Surrogate-model predictions

Td-TaIrTe$_4$ (001) on orthorhombic Y$_3$TaO$_7$ (110)
functional: ML-predicted r2SCAN+rVV10
remark: this method failed a lab check: work of separation
work of separation: 0.46 J/m²

fcc Co (100) on cubic ZrRh$_3$ (100)
functional: ML-predicted r2SCAN+rVV10
work of separation: 4.29 J/m²

hexagonal Be (0001) on cubic ThN (100)
functional: ML-predicted r2SCAN+rVV10
work of separation: 2.26 J/m²

bcc Cr (110) on cubic RbAu (100)
functional: ML-predicted r2SCAN+rVV10
remark: this method failed a lab check: work of separation
work of separation: 1.54 J/m²

B2 VTc (100) on cubic CdF$_2$ (110)
functional: ML-predicted r2SCAN+rVV10
remark: this method failed a lab check: work of separation
work of separation: 2.44 J/m²

tetragonal TaMoN (001) on rhombohedral Ba$_3$Nb$_2$O$_8$ (0001)
functional: ML-predicted r2SCAN+rVV10
remark: this method failed a lab check: work of separation
work of separation: 0.44 J/m²

Ce (001) deposited on rock salt-type NaCl (001)
functional: ML-predicted r2SCAN+rVV10
remark: this method failed a lab check: a work of adhesion's change between two substrates
work of separation: 0.38 J/m²

orthorhombic Pd$_7$Se$_4$ (010) on cubic Pd$_{16}$S$_7$ (110)
functional: ML-predicted r2SCAN+rVV10
work of separation: 2.17 J/m²

hexagonal Nb$_3$Se$_4$ (10-10) on hexagonal WC (10-10)
functional: ML-predicted r2SCAN+rVV10
work of separation: 2.02 J/m²

P4/mmm FeNi(101) on F-43m ZnTe(111)B
functional: ML-predicted r2SCAN+rVV10
remark: this method failed a lab check: work of separation
work of separation: 1.48 J/m²

rhombohedral RbSmS$_2$ (0001) on zircon-type CaCrO$_4$ (100)
functional: ML-predicted r2SCAN+rVV10
work of separation: 0.31 J/m²

cubic Y$_2$Ti$_2$O$_7$ (100) on orthorhombic FeSe$_2$ (010)
functional: ML-predicted r2SCAN+rVV10
work of separation: 0.8 J/m²

orthorhombic Pd$_3$B (001) on cubic ZrRh$_3$ (110)
functional: ML-predicted r2SCAN+rVV10
work of separation: 3.97 J/m²

tetragonal NbTe$_4$ (110) on AlB2-type YbSi$_2$ (10-11)
functional: ML-predicted r2SCAN+rVV10
work of separation: 0.68 J/m²

cubic YSb (100) on cubic TiRu (100)
functional: ML-predicted r2SCAN+rVV10
work of separation: 3.57 J/m²

rhombohedral RbSmSe$_2$ (0001) on rhombohedral B (10-11)
functional: ML-predicted r2SCAN+rVV10
work of separation: 0.57 J/m²

P63/mmc Ta2AlC(0001) on P63/mcm Hf5Si3(0001)
functional: ML-predicted r2SCAN+rVV10
work of separation: 4.97 J/m²

body-centered tetragonal In (001) on hexagonal MoC (10-10)
functional: ML-predicted r2SCAN+rVV10
work of separation: 1.89 J/m²

CrB-type TaB (010) on fcc Cu (110)
functional: ML-predicted r2SCAN+rVV10
work of separation: 4.19 J/m²

NiAl(110) on MoO2(010) (tugarinovite structure)
functional: ML-predicted r2SCAN+rVV10
remark: this method has passed no lab check, and failed one on pairs that react
work of separation: 1.2 J/m²

Ta (110) deposited on Si-ended W5Si3-type W$_5$Si$_3$ (110)
functional: ML-predicted r2SCAN+rVV10
remark: this method has passed no lab check, and failed one on pairs that react
work of separation: 4.45 J/m²

cubic LaPb$_3$ (110) on MAX-phase Zr$_2$InN (0001)
functional: ML-predicted r2SCAN+rVV10
work of separation: 2.48 J/m²

rhombohedral KPrS$_2$ (10-14) on tetragonal GeO$_2$ (100)
functional: ML-predicted r2SCAN+rVV10
work of separation: 0.68 J/m²

bcc Na (111) on rhombohedral MgAl$_2$Se$_4$ (0001)
functional: ML-predicted r2SCAN+rVV10
remark: this method failed a lab check: work of separation
work of separation: 0.31 J/m²

hexagonal Re (10-10) on tetragonal Ta$_4$N$_5$ (100)
functional: ML-predicted r2SCAN+rVV10
work of separation: 3.59 J/m²

Pm-3m ScPt(110) on P21/c Pb2O3(100)
functional: ML-predicted r2SCAN+rVV10
remark: this method failed a lab check: work of separation
work of separation: 2.72 J/m²

I4/mcm Fe2B(001) on P6/mmm YCo5(10-10)
functional: ML-predicted r2SCAN+rVV10
work of separation: 4.47 J/m²

cubic LaRu$_2$ (110) on cubic CsBr (110)
functional: ML-predicted r2SCAN+rVV10
remark: this method failed a lab check: work of separation
work of separation: 0.65 J/m²

Fm-3m CrN(100) on Fm-3m MgO(100)
functional: ML-predicted r2SCAN+rVV10
work of separation: 3.12 J/m²

orthorhombic ZrGeTe$_4$ (010) on tetragonal InGaSb$_2$ (100) [zincblende (110)]
functional: ML-predicted r2SCAN+rVV10
work of separation: 0.23 J/m²

hexagonal V$_2$AlC (0001) on hexagonal TaSi$_2$ (0001)
functional: ML-predicted r2SCAN+rVV10
work of separation: 5.96 J/m²

rock-salt KI (100) on cubic PbTe (110)
functional: ML-predicted r2SCAN+rVV10
work of separation: 0.27 J/m²